According to ML-r²SCAN, AlC4Y3 in Immm, orthorhombic has a Young modulus of 240 GPa. At the ML-r2SCAN+U shifted to the HSE06 gap level, Ba2Ag2NiF12 in P21 shows an ideal solar cell efficiency η (thickness L = 0.5 μm, direct absorption) of 11.5 %.